Crystal	Space group	System	Method	Remark	Result
BiSb3Te6	#6	temperature: 300	ML-r2SCAN	-	mean lattice thermal conductivity with one isotope of each element at 300 K by the Boltzmann equation in r2SCAN 1.03 W/(m K)
ORuS	#198	-	ML-r2SCAN	-	shear modulus 121 GPa
rhenium trioxide deposited on 3C-SiC(110)	-	-	ML-r2SCAN with HSE06 band edges	this method failed a lab check	electron barrier 0.74 eV
VRh3S (vanadium rhodium sulfide)	#9	(010) surface	ML-r2SCAN	-	work function 4.70 eV
Cmc21 Al4CO4(110) on P63/mmc Sc2O2S(0001)	-	-	ML-r2SCAN+rVV10	this method failed a lab check	work of separation 1.14 J/m²
Mg3CdTe4 (magnesium cadmium telluride)	#215	-	ML-G0W0 with spin-orbit coupling	-	predicted band gap 3.17 eV
Ag2TlGa intermetallic	#123	-	ML-r2SCAN	-	formation energy 0.10 eV per atom
BaSi on Ge(001)	-	-	ML-r2SCAN with HSE06 band edges	this method failed a lab check	electron barrier 0.47 eV
silver copper sulfide (110) (Cmcm) on top of yttrium dititanate (110) (Fd-3m)	-	-	ML-r2SCAN+rVV10 with HSE06 band edges	-	valence offset (film less substrate) 3.06 eV
amorphous B0.8Si0.2O1.6 on InGaAs2	-	-	ML-r2SCAN with hybrid band edges	a learned potential made the glass; this method failed a lab check	electron barrier 5.07 eV
Ti11V4 intermetallic	#136	-	ML-MS2	-	predicted band gap 0.00 eV
Ga5N (gallium nitride)	#65	(010) surface	ML-RPBE	-	adsorption energy of H by RPBE 0.21 eV
AlAs2LaOZn	#186	-	ML-HSE06	-	formation energy -1.55 eV per atom
MoRh3 deposited on c-BN(110)	-	-	ML-r2SCAN with HSE06 band edges	this method failed a lab check	electron barrier 3.09 eV
Sr2Zn2As3 (strontium zinc arsenide)	#12	substitutional Mo on the As site (Mo_As)	ML-r2SCAN with HSE06 band edges	further charges may be stable	transition level above valence band (+1/0) 0.22 eV
Al2Ge2O8Zn	#165	-	ML-r2SCAN	-	shear modulus 62 GPa